Estimates for ideal, clean interfaces

Within surrogate r2SCAN+rVV10, MoO2 (100) [P42/mnm]/Pt3Ge (101) [I4/mcm] is found to have a work of separation of 1.46 J/m².